Estimates, from a fitted model

# ML-estimated thermal conductivity λ [W/(cm K)]; ML-estimated Young's modulus [gigapascals]; ML-estimated Debye temperature [K]; ML-estimated melting point [K]
CaSc2Al2Ag2S8: 0.0106 80 318 1454
CdSnPN: 0.059 100 299 1101
CsSeAg: 0.0059 27 142 1003
Nd3BrO7: 0.0142 120 354 1795
Rh4O3: 0.129 150 349 1540
TiPr2Be2O7: 0.0222 200 529 1862
Fe3C0.97O0.03: 0.125 190 433 1409
CuCr1.37Sn0.63S4: 0.0137 90 313 1307
Mo0.97Sc0.03O1.926: 0.112 230 580 1875
AgPSe2: 0.0076 38 179 775
LiBeBi: 0.084 90 295 999
AgYSe2: 0.0100 62 215 1394
AgAlCd2S4: 0.0116 53 237 1391
Re3SbTe4AsS5: 0.0204 52 183 1082
Mn3Be6Ge2: 0.122 220 604 1519
cubic Ag0.3Na0.7Cl (Fm-3m): 0.0118 31 247 780
MgGeAs2: 0.084 71 296 1056
Lu6Sn2Mo3O22: 0.0222 150 369 1803
monoclinic Rb2Ag2MoS4 (C2/c): 0.0085 28 169 1107
AlTe: 0.079 37 199 1198
KBr0.1F0.9: 0.0356 37 305 1084
SnSe0.67S0.33: 0.0112 48 197 1059
Rb2HfO3: 0.0168 65 259 1561
RbSm(WO4)2: 0.0246 100 307 1576